Machine-learning estimates for real and hypothetical materials (not calculations).

Task: estimate the ML-r²SCAN+rVV10 result for CH3PH3TlGe2Cl6 in P1.
Answer: enthalpy of formation -0.65 eV per atom

Q: What does ML-r²SCAN+rVV10 give for rhombohedral Ba₃V₂O₈(011̄2) on an orthorhombic Co₂Si(001) substrate (remark: this method failed a lab check)?
A: The interface separation energy is 1.20 J m⁻².

Task: estimate the ML-r²SCAN+rVV10 result for amorphous Hf₀.₉₂Sr₀.₀₈O₁.₇₅N₀.₁₁ (remark: a learned potential made the glass).
Answer: density (d) 9.13 g/cm3

Task: estimate the ML-r²SCAN+rVV10 result for a (001)-oriented surface of InRb₃Se₃ in #14 (from the bulk band edges).
Answer: E_vac − E_VBM 4.20 eV

Task: estimate the ML-DFT-r2SCAN result for SrAgAu2In in I-4m2.
Answer: intraband plasma frequency 5.63 eV

Task: estimate the ML-DFT-r2SCAN result for AgPd₂ in #205.
Answer: modulus of elasticity in shear 42.9 GPa

Q: What does ML-DFT-r2SCAN give for a (012)-oriented surface of NbPtRh₂ in #1?
A: The work function Φ is 4.71 eV.

Task: estimate the ML-r²SCAN+rVV10 result for I41/a BaWO4(101) on P6/mmm YGa2(0001) (remark: this method failed a lab check).
Answer: interface separation energy 1.32 J m⁻²

Task: estimate the ML-DFT-r2SCAN result for NaAg2PO4 in I-42m (remark: without LO-TO splitting).
Answer: maximum zone-center phonon frequency (no LO-TO splitting) 966 cm^-1

Task: estimate the ML-DFT-r2SCAN result for Ni₄ScSi in #65.
Answer: intraband plasma frequency 4.56 eV

Task: estimate the ML-DFT-r2SCAN result for the Ca impurity in Al at T = 700 K.
Answer: grain boundary segregation free energy -1.07 eV

Task: estimate the ML-DFT-r2SCAN result for AgCu₂S₄Si in #121.
Answer: intraband plasma frequency 2.05 eV

Task: estimate the ML-DFT-r2SCAN result for the (10-17) surface of Ru3Al2 in R-3m.
Answer: work function Φ 4.77 eV

Task: estimate the ML-DFT-r2SCAN result for O₈Ru₃W in #71.
Answer: mean linear CTE at room temperature 4.2 10⁻⁶/K

Q: What does ML-DFT-r2SCAN give for Ag₂Cs₁₀H₂₀Pd₃ in #5 (calculated at 300 K)?
A: The lattice contribution to thermal conductivity in the isotopically pure limit is 0.50 W m⁻¹ K⁻¹.

Q: What does ML-r²SCAN+D4 give for a (001)-oriented surface of GaTe₃Y in #6?
A: The E_vac − E_VBM is 5.48 eV.

Task: estimate the ML-HSE06 with spin–orbit coupling result for CdTe/Zn0.125Mg0.875S0.0625Te0.9375 on Zn0.0625Mg0.9375Te(001) (remark: this method failed a lab check).
Answer: barrier height for electrons going from CdTe to Zn₀.₁₂₅Mg₀.₈₇₅S₀.₀₆₂₅Te₀.₉₃₇₅ 0.82 eV

Q: What does ML-DFT-r2SCAN give for largely disordered Ca in contact with a-SiO₂ (remark: a learned potential made the glass)?
A: The work of separation W_sep without relaxation is 3.53 J m⁻².

Task: estimate the ML-HSE06 with spin–orbit coupling result for the ZnSe–AlP₀.₁₂₅As₀.₈₇₅ heterointerface, pseudomorphic on GaAs(001) (remark: this method failed a lab check).
Answer: barrier height for electrons going from ZnSe to AlAs₀.₈₇₅P₀.₁₂₅ 0.08 eV

Task: estimate the ML-r²SCAN+rVV10 result for C₁₀H₁₈KN₃O₆ in #2.
Answer: bulk modulus K 17.6 GPa

Q: What does ML-r²SCAN+rVV10 with HSE06 band edges give for Al_Mg in ordered Mg₀.₅Zn₀.₅Se in #156 (remark: further charges may be stable)?
A: The (1+/0) thermodynamic transition level above the valence band edge is 2.73 eV.

Q: What does ML-DFT-r2SCAN give for a (0001)-oriented surface of Ca₃I₈Tl₂ in #166?
A: The E_vac − E_VBM is 6.19 eV.

Q: What does ML-DFT-r2SCAN give for a (001)-oriented surface of CuGeLaScSi₂ in #38?
A: The surface energy γ is 1.21 J m⁻².

Task: estimate the ML-r²SCAN+rVV10 result for ML InSe in contact with HfN(100).
Answer: ideal work of separation (unrelaxed) 2.21 J m⁻²